Predictions of a model fitted to DFT

Compound & Space group & Theory & Imaginary part of the interband dielectric function at 5 eV \\
\hline
SrCaGd2In4 & R-3m & ML-DFT-r2SCAN & 5.05 \\
Ni2Ge & P-62m & ML-DFT-r2SCAN & 9.9 \\
NbAuGa & P-6m2, no. 187 & ML-DFT-r2SCAN & 11.2 \\
Zr$_{6}$Be$_{6}$Ge$_{9}$Ir$_{2}$Pt$_{6}$ & P6$_{3}$22, no. 182 & ML-DFT-r2SCAN & 11.6 \\
Cu$_{7}$Si$_{2}$ & P-3m1, no. 164 & ML-DFT-r2SCAN & 7.28 \\
BaLaC$_{3}$ & Cmcm, no. 63 & ML-DFT-r2SCAN & 3.44 \\
NaRhUS3 & P-42m & ML-DFT-r2SCAN & 5.47 \\
Ta5Sb2As & P2/m & ML-r²SCAN+rVV10 & 12.8 \\
NaCaCd$_{2}$GeBi & P2$_{1}$/m, no. 11 & ML-DFT-r2SCAN & 5.35 \\
Pd$_{2}$Cu$_{6}$Ge & C2/m, no. 12 & ML-DFT-r2SCAN & 6.23 \\
Zr$_{2}$NiRuSn$_{4}$ & Amm2, no. 38 & ML-DFT-r2SCAN & 12.3 \\
CaLa2Zn & Cmcm & ML-DFT-r2SCAN & 3.88 \\
Y$_{2}$VIr$_{3}$ & Cmmm, no. 65 & ML-DFT-r2SCAN & 10.7 \\
Te$_{2}$Cu$_{3}$Ge$_{5}$ & Ibam, no. 72 & ML-DFT-r2SCAN & 7.85 \\
SrTl$_{5}$Si$_{4}$Pt$_{2}$Pb & P6$_{3}$/mmc, no. 194 & ML-DFT-r2SCAN & 6.00 \\
Ba3LaTe4 & Cmmm & ML-r²SCAN+rVV10 & 7.26 \\
U$_{2}$CSb & P4/mmm, no. 123 & ML-DFT-r2SCAN & 11.0 \\
V$_{12}$RuSi$_{3}$ & Pmmm, no. 47 & ML-DFT-r2SCAN & 10.1 \\
ThTiMnSnGeC & P4mm, no. 99 & ML-DFT-r2SCAN & 10.4 \\
HfNi5Zn7 & Imm2 & ML-DFT-r2SCAN & 6.52 \\
Cr$_{4}$Mo$_{3}$Al & P4/mmm, no. 123 & ML-DFT-r2SCAN & 13.2 \\
Co$_{3}$Au & Pm-3m, no. 221 & ML-DFT-r2SCAN & 5.27 \\
Zr2CrPd & P4/mmm & ML-DFT-r2SCAN & 10.4 \\
La$_{3}$Zn$_{4}$Ge$_{4}$ & Immm, no. 71 & ML-DFT-r2SCAN & 9.0 \\
Ti2IrZn2 & Cmmm & ML-DFT-r2SCAN & 11.2 \\
MnSi$_{3}$Pd$_{4}$Pt$_{2}$Rh$_{2}$ & P1, no. 1 & ML-DFT-r2SCAN & 7.53 \\
Zr$_{3}$Ti$_{4}$NiW$_{16}$ & P-3m1, no. 164 & ML-DFT-r2SCAN & 16.2 \\
Ca$_{2}$TiRh$_{3}$Ga$_{4}$ & P-4m2, no. 115 & ML-DFT-r2SCAN & 5.00 \\
NdRh2B2 & Fddd, No. 70 & ML-DFT-r2SCAN & 8.10 \\
Be$_{8}$AlZn$_{5}$Ni$_{14}$ & Pm, no. 6 & ML-DFT-r2SCAN & 8.15 \\
Zn$_{9}$In$_{2}$Sn & P4/mmm, no. 123 & ML-DFT-r2SCAN & 1.36 \\
LaHf$_{3}$Al$_{4}$ & P4/mmm, no. 123 & ML-DFT-r2SCAN & 7.73 \\